Approximate values from a learned model for real and hypothetical materials (not simulated directly)

With ML-HSE06, we obtain for Sb on O's site in BaO2 (C2/c) (remark: further charges may be stable) a charge-state transition level (+/0) referenced to the VBM of 2.0 eV.
Calculations on the point defect S_Sc in Na3Sc2SbS6 (C2/m, #12) with ML-r²SCAN with HSE06 band edges (remark: further charges may be stable) yield a charge-state transition level (+/0) referenced to the VBM of 0.6 eV.
Calculations on the point defect V_Al in AgAlSe2 (I-42d, #122) with ML-r²SCAN with HSE06 band edges (remark: further charges may be stable) yield a charge-state transition level (+/0) referenced to the VBM of 0.6 eV.
With ML-r²SCAN with HSE06 band edges, we obtain for the point defect Al_In in Rb2ZrIn2S5 (Cm, #8) (remark: further charges may be stable) a charge-state transition level (+/0) referenced to the VBM of 0.3 eV.
Calculations on the point defect N_O in SrAgAsO4 (Cmcm, #63) with ML-DD-RSH-CAM (remark: further charges may be stable) yield a charge-state transition level (+/0) referenced to the VBM of 1.8 eV.
With ML-r²SCAN+rVV10 with HSE06 band edges, we obtain for W on Be's site in Zn3BeTe4 (P-43m) (remark: further charges may be stable) a charge-state transition level (+/0) referenced to the VBM of 0.9 eV.
With ML-r²SCAN with HSE06 band edges, we obtain for the point defect N_S in C7H7N5S (C2/c, #15) (remark: further charges may be stable) a charge-state transition level (+/0) referenced to the VBM of 0.1 eV.
With ML-HSE06, we obtain for the point defect In_Cd in Cd4TeSe3 (Pmm2, #25) (remark: further charges may be stable) a charge-state transition level (+/0) referenced to the VBM of 1.3 eV.
Calculations on Si on Ga's site in LaGa7N8 (Cm) with ML-HSE06 (remark: further charges may be stable) yield a charge-state transition level (+/0) referenced to the VBM of 2.8 eV.
With ML-DD-RSH-CAM, we obtain for interstitial Na in Na2Se (Fm-3m) (remark: further charges may be stable) a charge-state transition level (+/0) referenced to the VBM of 4.2 eV.
With ML-HSE06, we obtain for the point defect Co_Zn in spinel ZnCo2O4 (remark: further charges may be stable) a charge-state transition level (+/0) referenced to the VBM of 0.8 eV.
With ML-HSE06, we obtain for the point defect Sb_i in BiAlSb2 (I-42d, #122) (remark: further charges may be stable) a charge-state transition level (+/0) referenced to the VBM of 0.4 eV.
Calculations on the point defect Ni_Mg in MgHg3S4 (P-43m, #215) with ML-r²SCAN+rVV10 with HSE06 band edges (remark: further charges may be stable) yield a charge-state transition level (+/0) referenced to the VBM of 0.5 eV.
With ML-HSE06, we obtain for the point defect H_O in Li5AlO4 (Pbca, #61) (remark: further charges may be stable) a charge-state transition level (+/0) referenced to the VBM of 4.5 eV.
Calculations on the point defect F_S in Mg4CdS5 (I-4m2, #119) with ML-HSE06 (remark: further charges may be stable) yield a charge-state transition level (+/0) referenced to the VBM of 2.8 eV.
Calculations on the point defect Sb_Ge in Ba2Ge (Pnma, #62) with ML-HSE06 (remark: further charges may be stable) yield a charge-state transition level (+/0) referenced to the VBM of 0.3 eV.
Calculations on the point defect Ti_Ga in Ga2O3 (C2/m, #12) with ML-r²SCAN (remark: further charges may be stable) yield a charge-state transition level (+/0) referenced to the VBM of 3.5 eV.
Calculations on the point defect N_O in LaVO4 (I41/amd, #141) with ML-r²SCAN with HSE06 band edges (remark: further charges may be stable) yield a charge-state transition level (+/0) referenced to the VBM of 1.4 eV.
Calculations on antisite vanadium on the Hg sublattice in Hg3VTe4 (P-43m, #215) with ML-r²SCAN+rVV10 with HSE06 band edges (remark: further charges may be stable) yield a charge-state transition level (+/0) referenced to the VBM of 0.4 eV.
Calculations on the point defect Cl_O in Y3O4Cl (Cmcm, #63) with ML-r²SCAN with HSE06 band edges (remark: further charges may be stable) yield a charge-state transition level (+/0) referenced to the VBM of 5.1 eV.
With ML-HSE06, we obtain for the point defect Sr_Ag in Ag2In2SeS3 (C2, #5) (remark: further charges may be stable) a charge-state transition level (+/0) referenced to the VBM of 1.4 eV.
With ML-DD-RSH-CAM, we obtain for Nb on Ti's site in Mg2Ti3O8 (P63mc) (remark: further charges may be stable) a charge-state transition level (+/0) referenced to the VBM of 4.5 eV.
Calculations on the point defect Sb_Ge in Ti3GeO8 (C222, #21) with ML-HSE06 (remark: further charges may be stable) yield a charge-state transition level (+/0) referenced to the VBM of 3.8 eV.
With ML-DD-RSH-CAM, we obtain for Pr on Ba's site in BaSr2O3 (Immm) (remark: further charges may be stable; 4f levels left out) a charge-state transition level (+/0) referenced to the VBM of 5.3 eV.